Formula	Symmetry	Theory	Result
AlIn₂CuSiBi₂As₂	P1̄, No. 2	ML-r2SCAN+rVV10	mean linear thermal expansion at 300 K 9.1 ppm/K
La₄FeGe	I4̄, No. 82	ML-r²SCAN	mean linear thermal expansion at 300 K 12.8 ppm/K
Zr₃Ga₄	P4₂/mnm, No. 136	ML-r²SCAN	mean linear thermal expansion at 300 K 10.4 ppm/K
YTi₆Al₄GeBi₃	Pmmm, No. 47	ML-r2SCAN, quasi-harmonic to first order	mean linear thermal expansion at 300 K by r2SCAN 11.2 10⁻⁶/K
FeS	C2/c	ML-r2SCAN+U	mean linear thermal expansion at 300 K 12.1 ppm/K
Ni₉Ga₂Sb	P4/mmm, No. 123	ML-r2SCAN+rVV10	mean linear thermal expansion at 300 K 11.8 ppm/K
Zn2PdO4	P4122	ML-r²SCAN	mean linear thermal expansion at 300 K 6.8 ppm/K
MnInAlS₄	I4̄, No. 82	ML-r2SCAN+rVV10	mean linear thermal expansion at 300 K 6.2 ppm/K
HoRh₆Sb₄	I2₁3, No. 199	ML-r2SCAN, quasi-harmonic to first order	mean linear thermal expansion at 300 K by r2SCAN 10.6 10⁻⁶/K
VMo	P6₃/mmc, No. 194	ML-r²SCAN	mean linear thermal expansion at 300 K 5.8 ppm/K
ZnP₂ (zinc diphosphide)	Imm2, No. 44	ML-r2SCAN, quasi-harmonic to first order	mean linear thermal expansion at 300 K by r2SCAN 6.8 10⁻⁶/K
Zr₃Ag₄Se₂	Cccm, No. 66	ML-r2SCAN+rVV10, quasi-harmonic to first order	mean linear thermal expansion at 300 K by r2SCAN 14.2 10⁻⁶/K
La5Sn3	P63/mcm	ML-r²SCAN	mean linear thermal expansion at 300 K 10.8 ppm/K
Y3RhO6	Cmc21	ML-r2SCAN, quasi-harmonic to first order	mean linear thermal expansion at 300 K by r2SCAN 8.5 10⁻⁶/K
Cu₂As	P3̄1m, No. 162	ML-r²SCAN	mean linear thermal expansion at 300 K 19.2 ppm/K
MgInSnPd4Pb	Cm	ML-r2SCAN, quasi-harmonic to first order	mean linear thermal expansion at 300 K by r2SCAN 16.1 10⁻⁶/K
VZnSnRu	Cmcm	ML-r2SCAN, quasi-harmonic to first order	mean linear thermal expansion at 300 K by r2SCAN 11.6 10⁻⁶/K
Y₄Si₃Ga₁₆	P4/mmm, No. 123	ML-r2SCAN, quasi-harmonic to first order	mean linear thermal expansion at 300 K by r2SCAN 17.3 10⁻⁶/K
Se₂CoB₂	Immm, No. 71	ML-r2SCAN, quasi-harmonic to first order	mean linear thermal expansion at 300 K by r2SCAN 9.7 10⁻⁶/K
Sc3Au3Sb4	I-43d	ML-r2SCAN, quasi-harmonic to first order	mean linear thermal expansion at 300 K by r2SCAN 15.0 10⁻⁶/K
HgPd	C2/c, No. 15	ML-r²SCAN	mean linear thermal expansion at 300 K 19.6 ppm/K
Cs10Pb2AuBr4Cl13	P21	ML-r2SCAN+rVV10, quasi-harmonic to first order	mean linear thermal expansion at 300 K by r2SCAN 30.8 10⁻⁶/K
La6Bi3Sb	P-4m2	ML-r²SCAN	mean linear thermal expansion at 300 K 11.6 ppm/K
GeB₁₂AsPdO₂₄	P3, No. 143	ML-r²SCAN	mean linear thermal expansion at 300 K 6.9 ppm/K